Estimated by a model fitted to DFT

Ag2F(10-10) on YSF(0001) by estimated r2SCAN+rVV10 (remark: this method failed a lab check: work of separation) → work of separation W_sep 0.78 J m-2
LaSb(100) on BPO4(100) by estimated r2SCAN+rVV10 (remark: this method failed a lab check: work of separation) → work of separation W_sep 0.39 J m-2
P63/mcm Nb5N6(10-10) on I4/mmm In(110) by estimated r2SCAN+rVV10 → work of separation W_sep 2.12 J m-2
LaMg2(111) on NdHg(111) by estimated r2SCAN+rVV10 → work of separation W_sep 1.83 J m-2
interface between Au(001) and orthorhombic perovskite-type LaGaO3(120) by estimated r2SCAN+rVV10 (remark: this method failed a lab check: a work of adhesion's change between two substrates) → work of separation W_sep 0.89 J m-2
P63/mmc NbSe2(0001) on Fm-3m TbN(100) by estimated r2SCAN+rVV10 (remark: this method failed a lab check: work of separation) → work of separation W_sep 0.97 J m-2
Pm-3m LuPd(110) on Pnma SnS(100) by estimated r2SCAN+rVV10 (remark: this method failed a lab check: work of separation) → work of separation W_sep 1.4 J m-2
Pd2Ge(10-10) on NaMgF3(101) by estimated r2SCAN+rVV10 (remark: this method failed a lab check: work of separation) → work of separation W_sep 0.54 J m-2
Sr(001) on HfO2(101) (tetragonal zirconia structure) by estimated r2SCAN+rVV10 (remark: this method failed a lab check: a work of adhesion's change between two substrates) → work of separation W_sep 0.92 J m-2
P4/mmm TiAlN2(001) [rock salt (100)] on P63/mmc Ti(0001) by estimated r2SCAN+rVV10 → work of separation W_sep 3.74 J m-2
hexagonal GaN(10-10) on BaHI(001) by estimated r2SCAN+rVV10 → work of separation W_sep 0.29 J m-2
P63/mmc Ru(10-10) on P4/mmm FePt(001) by estimated r2SCAN+rVV10 → work of separation W_sep 5.38 J m-2
P-62m Pd2Ge(11-21) on Fm-3m Cu(110) by estimated r2SCAN+rVV10 → work of separation W_sep 2.8 J m-2
P-6m2 MoP(10-10) on F-43m AgI(100) by estimated r2SCAN+rVV10 (remark: this method failed a lab check: work of separation) → work of separation W_sep 0.61 J m-2
P63/mmc Tm(0001) on Cmcm NbB(010) by estimated r2SCAN+rVV10 → work of separation W_sep 3.62 J m-2
Al(110) on Rh(111) by estimated r2SCAN+rVV10 → work of separation W_sep 4.58 J m-2
Cd(10-11) on tetragonal GeO2(100) by estimated r2SCAN+rVV10 (remark: this method failed a lab check: work of separation) → work of separation W_sep 0.7 J m-2
Pm-3m HoTl(110) on I4/m Hf5Te4(110) by estimated r2SCAN+rVV10 → work of separation W_sep 1.4 J m-2
Nb(110) on Ni3S2(01-12) by estimated r2SCAN+rVV10 → work of separation W_sep 3.51 J m-2
CoAl2O4(100) on hexagonal CuAlO2(10-10) by estimated r2SCAN+rVV10 → work of separation W_sep 1.46 J m-2
HoRh(110) on CaZrO3(100) by estimated r2SCAN+rVV10 (remark: this method failed a lab check: work of separation) → work of separation W_sep 1.91 J m-2
Co2B(110) on Ta2O5(110) by estimated r2SCAN+rVV10 (remark: this method failed a lab check: work of separation) → work of separation W_sep 1.67 J m-2
TiB2(10-12) on Mo3Si(100) by estimated r2SCAN+rVV10 → work of separation W_sep 4.41 J m-2
LiZnP(110) on TiPtGe(110) by estimated r2SCAN+rVV10 → work of separation W_sep 2.51 J m-2